The following values are all machine-learning estimates of the named functional's results, rather than calculations or measurements. Some random noise has been added.

As for Sr occupying one W site paired with S substituting for Se at nearest-neighbour distance in WSe2 (P63/mmc), the pairing energy (isolated neutral defects minus neutral pair, positive if bound) with ML-HSE06 comes out at 0.3 eV.
The predicted dopant segregation energy (positive if the dopant prefers the semiconductor interior to every interface site) for the Cl interstitial at the plane of contact between YB2 (relaxed from COD 1510853) and Si(111) (remark: an idealized interface), using ML-r2SCAN, is -4.1 eV.
What does ML-r2SCAN+rVV10 give for the work of adhesion (energy per area to part the interface into relaxed surfaces, leaving the impurity where the energy is lower) of Mo(110) on Ti-ended tetragonal perovskite-type PbTiO3(100) with 12.2 atoms of H per square nanometre between them (remark: this method failed a lab check: a work of adhesion's change between two substrates)? 0.5 J/m².
Our ML-r2SCAN+rVV10 estimate of the interfacial work of separation (both surfaces relaxed, impurity retained by the one that binds it more strongly) for tungsten carbide-type MoC(10-10) covered first with B at an areal density of 13.6 nm^-2 and then with RuAl(110) (remark: this method has passed no lab check, and failed one on pairs that react) is about 4.54 J/m2.
